Q: What does an ML model of an optimally tuned hybrid with spin-orbit coupling give for Cu₂InBTe₄ (I4̄)?
A: The estimated energy band gap is 1.50 eV.

Q: What does ML-DFT-HSE06 give for Ga₁₆SnP₇O₄₀ (C2/c)?
A: The estimated energy band gap is 1.32 eV.

Q: What does an ML model of an optimally tuned hybrid with spin-orbit coupling give for Al16O23 (C2)?
A: The estimated energy band gap is 6.53 eV.

Task: estimate the ML-DFT-HSE06 result for CaTiSn(PO₄)₃ (R3c).
Answer: estimated energy band gap 2.58 eV

Task: estimate the ML-DFT-HSE06 result for NaYP4O12 (C2/c).
Answer: estimated energy band gap 7.75 eV

Q: What does ML-DFT-HSE06 give for C₂₆H₂₈Cl₂N₄O₂IrSe₂ (C2)?
A: The estimated energy band gap is 2.11 eV.

Q: What does ML-DFT-HSE06 give for Mg₂CdWO₆ (Pmn2₁)?
A: The estimated energy band gap is 4.27 eV.

Task: estimate the ML-DFT-HSE06 result for Ba3Si4Ge2P3N15 (P-1).
Answer: estimated energy band gap 4.54 eV

Task: estimate the ML-DFT-HSE06 result for KSrP₃O₉ (I4mm).
Answer: estimated energy band gap 7.23 eV

Task: estimate the ML model of an optimally tuned hybrid with spin-orbit coupling result for ordered MgSe₀.₅S₀.₅ (I4/mmm).
Answer: estimated energy band gap 3.75 eV

Q: What does ML-DFT-HSE06 give for cupric molybdate (C2/m)?
A: The estimated energy band gap is 3.56 eV.

Task: estimate the ML-DFT-HSE06 result for NbMo(PO4)3 (R-3).
Answer: estimated energy band gap 1.67 eV

Task: estimate the ML-DFT-HSE06 result for Zn4Pd2ZrO8 (I-4m2).
Answer: estimated energy band gap 1.89 eV

Q: What does ML-DFT-HSE06 give for Na₃GdAs₂ (C2/m)?
A: The estimated energy band gap is 1.31 eV.

Q: What does ML-DFT-HSE06 give for Pt₂CoSb (I4/mmm)?
A: The estimated energy band gap is 0.00 eV.

Task: estimate the ML-DFT-HSE06 result for Tl₂KYCl₆ (Fm3̄m).
Answer: estimated energy band gap 5.44 eV